Estimated by a model fitted to DFT

R-3c Ni3C(11-23) on Pm-3m YbHg(110) | estimated r2SCAN+rVV10 | work of separation 3 J m⁻²
face-centered cubic Au(100) on a rhombohedral Bi2Te2Se(0001) substrate | estimated r2SCAN+rVV10 (remark: this method failed a lab check: work of separation) | work of separation 0.9 J m⁻²
tetragonal SnO2(100) on a calcium ferrite-type SrIn2O4(001) substrate | estimated r2SCAN+rVV10 | work of separation 1.8 J m⁻²
C2/m ZnV2O6(001) on Fm-3m ZrO2(111) | estimated r2SCAN+rVV10 | work of separation 1.2 J m⁻²
cubic Ar(111) on a TiO2(100) [P4_2/mnm] substrate | estimated r2SCAN+rVV10 | work of separation 0.2 J m⁻²
cubic Nb3Pt(110) on a CsCl-type YAg(100) substrate | estimated r2SCAN+rVV10 | work of separation 4 J m⁻²
Mg(0001) on RuB2(210) (ruthenium diboride structure) | estimated r2SCAN+rVV10 (remark: this method has passed no lab check, and failed one on pairs that react) | work of separation 2.5 J m⁻²
P-421m BaS3(001) on P2/c ZnWO4(111) | estimated r2SCAN+rVV10 | work of separation 0.4 J m⁻²
Tl(0001)/fluorite-type CeO2(110) stack | estimated r2SCAN+rVV10 (remark: this method failed a lab check: a work of adhesion's change between two substrates) | work of separation 0.9 J m⁻²
Ni(111)/FeSi-type RhSi(110) stack | estimated r2SCAN+rVV10 (remark: this method has passed no lab check, and failed one on pairs that react) | work of separation 3.7 J m⁻²
P6/mmm ThNi2(10-11) on P63mc ZnO(10-10) | estimated r2SCAN+rVV10 (remark: this method failed a lab check: work of separation) | work of separation 2.6 J m⁻²
hexagonal SrAgP(10-14) on a tetragonal K2UO4(001) substrate | estimated r2SCAN+rVV10 | work of separation 0.5 J m⁻²
I4/m Nb4N5(100) on Fm-3m Ni(110) | estimated r2SCAN+rVV10 | work of separation 2.9 J m⁻²
P6/mmm FeSn(10-10) on P63/mmc Ti(0001) | estimated r2SCAN+rVV10 | work of separation 3.6 J m⁻²
trigonal CaO2H2(0001) on a tetragonal Ba4As2O(101) substrate | estimated r2SCAN+rVV10 | work of separation 0.6 J m⁻²
tetragonal Nb3Si(110) on a cubic YbHg(110) substrate | estimated r2SCAN+rVV10 | work of separation 2.6 J m⁻²